Estimated by a model fitted to DFT

[ML-predicted r2SCAN+rVV10] Ce(111) on NbSi2(0001) (C40 structure) (remark: this method has passed no lab check, and failed one on pairs that react): W_sep = 3.1 J/m²
[ML-predicted r2SCAN+rVV10] Re(10-10) grown on V2AlC(0001): W_sep = 5.71 J/m²
[ML-predicted r2SCAN+rVV10] Zr3Al3C5(0001) grown on Sn(100): W_sep = 2.08 J/m²
[ML-predicted r2SCAN+rVV10] P42/mnm TaO2(100) on Pm-3n V3Sb(110): W_sep = 3.08 J/m²
[ML-predicted r2SCAN+rVV10] W5Si3(110) grown on Cu3Al(100): W_sep = 3.67 J/m²
[ML-predicted r2SCAN+rVV10] TiW(100) [bcc (100)] grown on NbPd3(101): W_sep = 4.63 J/m²
[ML-predicted r2SCAN+rVV10] Pd(110) grown on Ni3Ge(110): W_sep = 3.98 J/m²
[ML-predicted r2SCAN+rVV10] Al4CO4(010) grown on cubic CsPbBr3(100): W_sep = 0.72 J/m²
[ML-predicted r2SCAN+rVV10] Ir2P(100) grown on YZn(100): W_sep = 4.71 J/m²
[ML-predicted r2SCAN+rVV10] Im-3m K(111) on P63/mmc Tm(0001): W_sep = 0.75 J/m²
[ML-predicted r2SCAN+rVV10] ZrRh3(110) grown on Th3N4(0001) (remark: this method failed a lab check: work of separation): W_sep = 2.37 J/m²
[ML-predicted r2SCAN+rVV10] FeRh(110) grown on TiRu(111): W_sep = 4.12 J/m²
[ML-predicted r2SCAN+rVV10] BaCu2S2(001) grown on InGaSb2(100) [zincblende (110)]: W_sep = 0.79 J/m²
[ML-predicted r2SCAN+rVV10] Fm-3m ErSb(100) on P4/mmm NbIr(101): W_sep = 2.44 J/m²
[ML-predicted r2SCAN+rVV10] Re(0001) on TaN-ended Ta2N(11−21) (ε-Fe2N structure) (remark: this method has passed no lab check, and failed one on pairs that react): W_sep = 4.67 J/m²
[ML-predicted r2SCAN+rVV10] Pt(111) on ZnF2(100) (rutile structure) (remark: this method has passed no lab check, and failed one on pairs that react): W_sep = 0.5 J/m²
[ML-predicted r2SCAN+rVV10] Cu3Au(100) grown on tetragonal YSi2(001): W_sep = 2.92 J/m²
[ML-predicted r2SCAN+rVV10] Ag2F(10-10) grown on CuGaTe2(110) (remark: this method failed a lab check: work of separation): W_sep = 1.09 J/m²
[ML-predicted r2SCAN+rVV10] Sr(10-10) grown on Fe(100): W_sep = 1.76 J/m²
[ML-predicted r2SCAN+rVV10] P42/mnm TaO2(101) on P-6m2 WC(11-20): W_sep = 4.02 J/m²
[ML-predicted r2SCAN+rVV10] Mo2C(111) grown on VNi3(001): W_sep = 4.85 J/m²
[ML-predicted r2SCAN+rVV10] GaSb(111)B grown on MoSe2(0001): W_sep = 0.25 J/m²
[ML-predicted r2SCAN+rVV10] CuZn(110) on LaOBr(001) (matlockite structure) (remark: this method failed a lab check: a work of adhesion's change between two substrates): W_sep = 0.27 J/m²
[ML-predicted r2SCAN+rVV10] Cmcm ScSi(010) on Fm-3m ZrO2(111) (remark: this method failed a lab check: work of separation): W_sep = 1.16 J/m²
[ML-predicted r2SCAN+rVV10] Ti5Si3(0001) grown on Rb2S3(110) (remark: this method failed a lab check: work of separation): W_sep = 2.75 J/m²
[ML-predicted r2SCAN+rVV10] PrPt2(100) grown on PtAl(100): W_sep = 2.85 J/m²
[ML-predicted r2SCAN+rVV10] Pb(111) coating on rhombohedral perovskite-structured LaAlO3(10−10) (remark: this method failed a lab check: a work of adhesion's change between two substrates): W_sep = 0.49 J/m²
[ML-predicted r2SCAN+rVV10] Re(0001) grown on LaSb5O12(10-14) (remark: this method failed a lab check: work of separation): W_sep = 2.46 J/m²
[ML-predicted r2SCAN+rVV10] InTe(100) grown on Ba2In2O5(100) (remark: this method failed a lab check: work of separation): W_sep = 2 J/m²
[ML-predicted r2SCAN+rVV10] LaS(100) grown on Ba2In2O5(100) (remark: this method failed a lab check: work of separation): W_sep = 2.25 J/m²
[ML-predicted r2SCAN+rVV10] V5Si3(101) grown on TaNi3(100): W_sep = 4.91 J/m²
[ML-predicted r2SCAN+rVV10] R-3 In6WO12(11-20) on Pm-3m TlCl(110): W_sep = 0.75 J/m²